# Estimates from a network trained on simulations for known or invented materials (not simulated directly)

an ML model of a dielectric-dependent hybrid with spin–orbit coupling predicts that the β-AlGaO$_{3}$/β-In$_{0.25}$Ga$_{1.75}$O$_{3}$ heterojunction, coherently strained to (001)-oriented β-AlIn$_{0.25}$Ga$_{0.75}$O$_{3}$ (remark: this method failed a lab check) has an E$_{c}$(β-In$_{0.25}$Ga$_{1.75}$O$_{3}$) - E$_{c}$(β-AlGaO$_{3}$) of -1.11 eV.

ML-r²SCAN+rVV10 with HSE06 band edges predicts that Te on Mg's site in MgTe (F-43m) (remark: further charges may be stable) has an E(0/−) - E$_{VBM}$ of 2.03 eV.

ML-r²SCAN and r²SCAN+rVV10 predicts that C$_{15}$H$_{13}$NO$_{4}$ (P-1) has an electronic part of the relative permittivity (ε$_{el}$) of 3.07.

ML-r²SCAN+rVV10 gives a stack of two SiP$_{2}$S$_{6}$ monolayers (remark: this method failed a lab check) a work of separation of 0.259 J/m².

ML-r²SCAN predicts that Rb2Li3BiPbO6 (P-1) (at 300 K) has an isotopically pure lattice thermal conductivity of 1.61 W/(m·K).

ML-r²SCAN+rVV10 gives a neutral bromine monovacancy (VBr) in Sr$_{4}$SbTe$_{2}$Br (I4/mmm) (under bromine-rich conditions) a formation energy E$_{f}$ of 4.36 eV.

ML-r²SCAN gives N$_{5}$Ni$_{3}$(001) surface (P4/mmm) an E$_{vac}$ − E$_{F}$ of 4.52 eV.

ML-r²SCAN predicts that ScPd on AlN(10-10) has an interfacial energy γ of 1.16 J/m².

ML-r²SCAN+rVV10 with HSE06 band edges gives Fm-3m LiBr(100) on Pn-3m SiC2N4(111) an E$_{v}$(LiBr) - E$_{v}$(SiC$_{2}$N$_{4}$) of -0.13 eV.

ML-r²SCAN predicts that InF$_{3}$ (P-3c1) has an isotopically pure average lattice thermal conductivity at 300 K (r2SCAN, BTE) of 3.6 W/(m·K).

ML-r²SCAN+rVV10 gives one silicon and one tantalum atom with their lattice sites swapped in Ta$_{2}$SiS$_{5}$ (Cmcm) (charge: 0) a formation energy of a close antisite pair of 2.90 eV.

ML-r²SCAN predicts that InWO (P1) has a predicted bandgap energy of 0.00 eV.